Estimated by a model fitted to DFT

Compound; Space group; System; Theory; Remark; Result
monoclinic hafnium(IV) oxide; P2₁/c; defect pair of a zirconium dopant on a hafnium site and a chromium interstitial defect; surrogate HSE; shallow levels aren't counted; (0/-) CTL below the CBM 0.86 eV
diamond-cubic elemental silicon; -; tungsten diffusing interstitially, neutral; surrogate r²SCAN; -; migration barrier 1.97 eV
zinc telluride (ZnTe); F4̄3m; defect pair of a beryllium dopant on a zinc site and a gallium dopant on a tellurium site; ML-estimated HSE; shallow levels aren't counted; (+/0) CTL above the VBM 0.28 eV
4H-SiC; P63mc; Al on C's site next to Ni on C's site; ML-HSE; -; pairing energy (Al_{C}⁺ + Ni_{C}⁺ -> (Al_{C}–Ni_{C})²⁺, positive = bound) 1.18 eV